amorphous Ta95Ga5 oxide was studied in ML-r2SCAN+rVV10 (remark: a learned potential made the glass), where its Young modulus equals 90 GPa. a-Si23.4Zn8.9B4.8O62.9 was studied in ML-r2SCAN+rVV10 (remark: a learned potential made the glass), where its Young modulus equals 56 GPa. a-SiN:H (9 at.% Si, 40 at.% N and 51 at.% H, mass density 1.927 g cm⁻³) was studied in ML-r2SCAN+rVV10 (remark: a learned potential made the glass), where its Young modulus equals 73 GPa. a-GeTeS (atomic ratio Ge:Te:S = 29:32:39) was studied in ML-r2SCAN+rVV10 (remark: a learned potential made the glass), where its Young modulus equals 19.0 GPa. amorphous Ta72Al19Si9 oxide was studied in ML-r2SCAN+rVV10 (remark: a learned potential made the glass), where its Young modulus equals 89 GPa. Within ML-r2SCAN+rVV10, a-Ti22.4Li10.2Ta3Zr2.3O62 (remark: a learned potential made the glass) is found to have a Young modulus of 111 GPa. Within ML-r2SCAN+rVV10, a-NiSiN (atomic ratio Ni:Si:N = 41:22:37, mass density 2.821 g cm⁻³) (remark: a learned potential made the glass) is found to have a Young modulus of 212 GPa. Within ML-r2SCAN+rVV10, amorphous Mo50Ca22H13N15 at 2.638 g/cm³ (remark: a learned potential made the glass) is found to have a Young modulus of 117 GPa. amorphous In66Mo30Al4 oxynitride with 25% N was studied in ML-r2SCAN+rVV10 (remark: a learned potential made the glass), where its Young modulus equals 98 GPa. a-TiBP (atomic ratio Ti:B:P = 51:35:14) was studied in ML-r2SCAN (remark: a learned potential made the glass; the modulus is about 15% above a fully relaxed glass's), where its Young modulus equals 203 GPa. a-GaTeSe (atomic ratio Ga:Te:Se = 6:79:15) was studied in ML-r2SCAN+rVV10 (remark: a learned potential made the glass), where its Young modulus equals 19.3 GPa. Within ML-r2SCAN, AlTaB metallic glass (atomic ratio Al:Ta:B = 48:19:33) (remark: a learned potential made the glass; the modulus is about 15% above a fully relaxed glass's) is found to have a Young modulus of 169 GPa. a-B22.9Si8.8Al6.5O61.8 was studied in ML-r2SCAN+rVV10 (remark: a learned potential made the glass), where its Young modulus equals 41.4 GPa. a-Si18Y15.4Hf2.5O64.1 was studied in ML-r2SCAN+rVV10 (remark: a learned potential made the glass), where its Young modulus equals 94 GPa. Within ML-r2SCAN+rVV10, a-SnAsTeSe (atomic ratio Sn:As:Te:Se = 2:27:39:32) (remark: a learned potential made the glass) is found to have a Young modulus of 17.2 GPa. a-Si22.2B11.3Ti1.8O64.8 was studied in ML-r2SCAN+rVV10 (remark: a learned potential made the glass), where its Young modulus equals 47.9 GPa. a-SiC0.367N0.3 (mass density 2.200 g cm⁻³) was studied in ML-r2SCAN+rVV10 (remark: a learned potential made the glass), where its Young modulus equals 128 GPa. Within ML-r2SCAN+rVV10, amorphous La41Hf30Ti19Zr10 oxide (remark: a learned potential made the glass) is found to have a Young modulus of 106 GPa. Within ML-r2SCAN+rVV10, a-SiC:H (62 at.% Si, 13 at.% C and 25 at.% H, mass density 2.281 g cm⁻³) (remark: a learned potential made the glass) is found to have a Young modulus of 109 GPa. Within ML-r2SCAN+rVV10, a-Al–Zr–O–N (27.7 at.% Al, 11.9 at.% Zr, 50.8 at.% O and 9.7 at.% N) (remark: a learned potential made the glass) is found to have a Young modulus of 156 GPa. Within ML-r2SCAN+rVV10, a-Zr29.6La3.1Bi1.4O65.9 (remark: a learned potential made the glass) is found to have a Young modulus of 129 GPa. a-WSb4Te5 was studied in ML-r2SCAN+rVV10 (remark: a learned potential made the glass), where its Young modulus equals 24.5 GPa. a-GaTeSe (atomic ratio Ga:Te:Se = 14:82:4) was studied in ML-r2SCAN+rVV10 (remark: a learned potential made the glass), where its Young modulus equals 20.8 GPa. Within ML-r2SCAN, NiTiSi metallic glass (atomic ratio Ni:Ti:Si = 70:13:17) (remark: a learned potential made the glass; the modulus is about 15% above a fully relaxed glass's) is found to have a Young modulus of 135 GPa. Within ML-r2SCAN+rVV10, amorphous Ge25Te49Se26 (remark: a learned potential made the glass) is found to have a Young modulus of 18.0 GPa. a-PbPSeS (atomic ratio Pb:P:Se:S = 12:31:24:33) was studied in ML-r2SCAN+rVV10 (remark: a learned potential made the glass), where its Young modulus equals 18.2 GPa. Within ML-r2SCAN+rVV10, a-Si15.2Na15.6Sn10.3O58.8 (remark: a learned potential made the glass) is found to have a Young modulus of 63 GPa. Within ML-r2SCAN+rVV10, amorphous Si60Al16Ca14Ba10 oxide (remark: a learned potential made the glass) is found to have a Young modulus of 67 GPa. Within ML-r2SCAN+rVV10, a-Ga17.8Al13.1Zn6.8Mg4.7O57.7 (remark: a learned potential made the glass) is found to have a Young modulus of 117 GPa. Within ML-r2SCAN+rVV10, a-Sc–Sr–O–N (46.6 at.% Sc, 1.9 at.% Sr, 10.8 at.% O and 40.7 at.% N) (remark: a learned potential made the glass) is found to have a Young modulus of 140 GPa. a-B26Hf9.8Zr1.9O62.3 was studied in ML-r2SCAN+rVV10 (remark: a learned potential made the glass), where its Young modulus equals 67 GPa. Within ML-r2SCAN+rVV10, a-Y25.2B14.8O60 (remark: a learned potential made the glass) is found to have a Young modulus of 100 GPa.